At the ML-r2SCAN+rVV10 level, As0.38Se0.3Hf0.18Sb0.14 glass (remark: a learned potential made the glass) shows an energy of formation from the elements of -0.50 eV atom⁻¹. At the ML-r2SCAN+rVV10 level, amorphous Si13Sb21Te52Se14 (remark: a learned potential made the glass) shows an energy of formation from the elements of -0.05 eV atom⁻¹. At the ML-r2SCAN+rVV10 level, bismuth strontium oxynitride glass (Bi0.96Sr0.04O0.884N0.397) (remark: a learned potential made the glass) shows an energy of formation from the elements of -0.93 eV atom⁻¹. At the ML-r2SCAN+rVV10 level, amorphous Si85C15 at 2.157 g/cm³ (remark: a learned potential made the glass) shows an energy of formation from the elements of 0.35 eV atom⁻¹. According to ML-r2SCAN+rVV10, B0.61Ni0.39 glass (mass density 2.172 g cm⁻³) (remark: a learned potential made the glass) has an energy of formation from the elements of 0.10 eV atom⁻¹. According to ML-r2SCAN+rVV10, amorphous Ba51Ge32La17 oxide (remark: a learned potential made the glass) has an energy of formation from the elements of -2.84 eV atom⁻¹. At the ML-r²SCAN level, amorphous Fe75Ni15C10 (remark: a learned potential made the glass) shows an energy of formation from the elements of 0.16 eV atom⁻¹. According to ML-r2SCAN+rVV10, Si0.7Ta0.21Ge0.09O2.1 glass (remark: a learned potential made the glass) has an energy of formation from the elements of -2.87 eV atom⁻¹. At the ML-r2SCAN+rVV10 level, Al0.44Sn0.32In0.24O1.66 glass (remark: a learned potential made the glass) shows an energy of formation from the elements of -2.35 eV atom⁻¹. At the ML-r2SCAN+rVV10 level, amorphous Zn56Si24Hf20 oxide (remark: a learned potential made the glass) shows an energy of formation from the elements of -2.50 eV atom⁻¹. According to ML-r2SCAN+rVV10, HfSiOx glass (Hf:Si = 86:14) (remark: a learned potential made the glass) has an energy of formation from the elements of -3.62 eV atom⁻¹. According to ML-r2SCAN+rVV10, Si0.64Sc0.36O1.82 glass (remark: a learned potential made the glass) has an energy of formation from the elements of -3.22 eV atom⁻¹.